| formula | space group | case | theory | remark | result |
|---|---|---|---|---|---|
| Mn | Im-3m, cubic | indium dissolved at low concentration | ML-r2SCAN meta-GGA | - | enthalpy of solution from the pure element 0.1 eV |
| BaTiO3/CaHf0.25Sn0.75O3, (001) orientation, at the in-plane lattice constant of SrTiO3 | - | - | an ML model of a dielectric-dependent hybrid + SOC | this method failed a lab check | CBO (CaHf0.25Sn0.75O3 − BaTiO3) 1.6 eV |
| CdSe/In0.1875Ga0.8125As0.625P0.375, (001) orientation, at the in-plane lattice constant of GaAs | - | - | ML-HSE06 + SOC | this method failed a lab check | VBO (CdSe − In0.1875Ga0.8125As0.625P0.375) -0.4 eV |
| S2CdSbAs | P21/m, monoclinic | - | ML-r2SCAN+rVV10 | - | compression modulus 33 GPa |
| CeSF | P63/mmc, hexagonal | - | ML-r2SCAN meta-GGA | - | conduction-band effective mass 1.3 m0 |
| amorphous SiO2/HfO2 with an oxide layer of Pa | - | - | ML-r2SCAN meta-GGA | a learned potential made the glass; this method failed a lab check; the HfO2 is largely crystalline | ΔVT -0.21 V |
| CuAlSi2As4 | I-4 | - | ML-r2SCAN meta-GGA | - | electronic dielectric permittivity εel (r2SCAN meta-GGA) 12 |
| SrIn2PoO3F3 | R3, rhombohedral | - | ML-r2SCAN meta-GGA | - | conduction-band effective mass 0.9 m0 |
| Nd3HoZr4O14 | R-3m, rhombohedral | (01-18)-oriented surface | ML-r2SCAN meta-GGA | - | E_surf 1.4 J/m^2 |
| Ho2SnI2 | P-1 | - | ML-r2SCAN and r2SCAN+rVV10 | - | ion-clamped dielectric constant 12 |
| TiMgFe2Al7 | Pbam, orthorhombic | (010)-oriented surface | ML-r2SCAN meta-GGA | - | E_surf 1.5 J/m^2 |
| TmN | Fm-3m | - | ML-HSE06 hybrid DFT | 4f levels left out | estimated VBM–CBM gap 0.9 eV |
| La4Rh3/In2AsP(001) Schottky junction | - | - | ML-r2SCAN with HSE06 band edges | this method failed a lab check | Schottky barrier height for electrons -0.4 eV |
| CdSSe (68.75% Se)/In0.1875Al0.0625Ga0.75As0.5Sb0.5, (001) orientation, at the in-plane lattice constant of GaSb | - | - | ML-HSE06 + SOC | this method failed a lab check | VBO (CdS0.3125Se0.6875 − In0.1875Al0.0625Ga0.75As0.5Sb0.5) -1.3 eV |
| ZrSiO4(100)–Mg(0001) interface | - | - | ML-r2SCAN+rVV10 | this method failed a lab check | separation work 0.8 J/m^2 |
| HfFeRuAl | F-43m | - | ML-r2SCAN meta-GGA | without LO-TO splitting | highest Γ-point phonon frequency 292 1/cm |